Predictions of a model fitted to DFT for real and hypothetical materials (not simulated directly):

crystalline CdVN2 electrode on HfO2 by ML-r2SCAN meta-GGA (remark: a learned potential made the glass; this method failed a lab check) => metal gate effective work function 4.01 eV
orthorhombic Zr2N2Po (Pnma) by ML-r²SCAN+rVV10 => bulk modulus 101 GPa
TmKSe2 (P212121, #19), thulium-on-potassium antisite defect, defect formation energy minimized over growth conditions by ML-r²SCAN with HSE06 band edges (remark: further charges may be stable) => formation energy (EF = Eg/2) -0.36 eV
rhombohedral Sr7Hf(BO3)6 (R-3), point defect Fe_Sr by ML-HSE06 hybrid DFT (remark: further charges may be stable) => (0/−1) thermodynamic transition level above the valence band edge 4.62 eV
BaGaSnH (P3m1) by ML-r2SCAN meta-GGA => conduction-band effective mass 0.124 m_0
P-3m1 CaI2(0001) on F-43m ZnTe(111)A, fit 3 by ML-r²SCAN+rVV10 (remark: this method failed a lab check) => W_sep 0.21 J/m²
amorphous Ge27Sn9Se64 by ML-r2SCAN meta-GGA (remark: a learned potential made the glass) => dielectric constant κ (static) 11.5
monoclinic ScHf4Ir (C2/c), (100) facet by ML-r2SCAN meta-GGA => r²SCAN adsorption energy of H -1.16 eV